Estimated by a model fitted to DFT

| Compound | Case | Functional | Result |
|---|---|---|---|
| θ-Al2O3 | nearest-neighbour configuration of substitutional Y on the Al site and a single Si atom replacing O | ML-estimated HSE06 | neutral complex dissociation energy 0.3 eV |
| 3C-SiC | Ge occupying one Si site in the first coordination shell of one O atom in place of a host C atom | ML-predicted HSE06 | pair binding energy for a Fermi level at mid-gap 0.1 eV |